Rough figures, taken from calculations and perturbed at random.

The approximate DFT-r2SCAN data give the segregation energy (from the interior of In0.5Al0.5As) for an interfacial Ge impurity occupying the Al, Ga or In site in the In0.5Al0.5As-on-In0.5Ga0.5As(001) heterostructure (0.72×10¹⁴ atoms/cm²) as about -0.17 eV.
The short answer is that the approximate PBE0 binding energy (positive if they attract) (Hf_Al(+1) + v_O(+1) → Hf_Al–v_O(+2)) for Hf on Al's site next to a vacancy of O in alpha-Al2O3 (R-3c) is -0.23 eV.
The metastable transition level above valence band (0/-1) that approximate PBE0 assigns to a N–La defect pair (NO–LaHf) in polar orthorhombic hafnium oxide (Pca2_1) is 3.02 eV.
Modelling phosphorene on TiNBr (remark: unreliable, as it has next to no gap) with approximate r2SCAN+rVV10 with HSE06 band edges, one finds that the electron barrier from the lower sheet into the upper is about 0.9 eV.
For reference, the approximate r2SCAN (VASP, relaxed) shift of the electron barrier for As for Si in plane 4 (site 4, with 4 Si as neighbours) at a contact of amorphous Ti0.50Si0.50 on Si, sample 14 is -0.5 eV.
The approximate r2SCAN+rVV10 with HSE06 band edges data give the valence offset (film less substrate) for tetragonal ZrO2(001) deposited on orthorhombic Sr3Sn2O7(100) as about -0.56 eV.
This section concerns a H–vacancy defect pair (H_{i}–V_{O}) in hafnium oxide (Pca2_1), whose metastable transition level below conduction band (-1/-2) in approximate DFT-HSE06 is 0.2 eV.
Next is F-43m InAs(110) on Fm-3m CsH(100), where approximate r2SCAN+rVV10 with HSE06 band edges puts the valence offset (film less substrate) at 0.44 eV.
Note that the approximate r2SCAN with HSE06 band edges electron barrier for the Ge(111)/VRh3 interface (remark: this method failed its lab check) is 1.0 eV.
The approximate DFT-r2SCAN transition level above valence band (0/-1) for a Zn–As defect pair (ZnSi–AsSi) in diamond cubic silicon is about 0.26 eV.
The approximate DFT-r2SCAN data give the segregation energy (from the interior of Ge) for Se substituting for Ge or Si at the Ge/Si(001) heterointerface (0.84×10¹⁴ atoms/cm²) as -0.05 eV.
For a S–S defect pair (SC–SC) in 4H-silicon carbide (P6_3mc) (remark: S_C–S_C(+4) may not be converged), we find the approximate DFT-HSE06 transition level above valence band (+4/+3) to be 1.6 eV.
The approximate DFT-r2SCAN value of the transition level above valence band (-1/-2) for a Sc–B defect pair (ScMg–BMg) in periclase (magnesium oxide) (remark: B_Mg–Sc_Mg(-2) has rearranged away from the named sites) is 5.49 eV.
Result for O_{i} diffusion in cobalt (P6_3/mmc, hcp), approximate DFT-r2SCAN level, upper bound on the migration barrier (in all three dimensions): 1.3 eV.
Based on approximate r2SCAN (VASP, unrelaxed, k points: 4), the shift of the electron barrier for the Si/amorphous Ni0.50Si0.50 interface (sample 2) with P in place of Si at site 3 of layer 1 (neighboring atoms: 2 Ni and 2 Si) is estimated at -0.4 eV.
We report the approximate DFT-HSE06 binding energy (positive if they attract) (between neutral defects) for a Mg–C defect pair (MgB–CB) in h-boron nitride (P6_3/mmc) as 4.10 eV.
